Calculated results with some random noise added

crystal  system  theory  remark  transition level above valence band (+2/0) [eV]
zinc-blende Si₀.₅Ge₀.₅  Oᵢ-Oᵢ associate, an ordered alloy  approximate HSE06  O_i–O_i(+2) can rearrange into a lower defect; the host may rearrange around O_i–O_i(+2); at or just beyond a band edge in HSE06  -0.14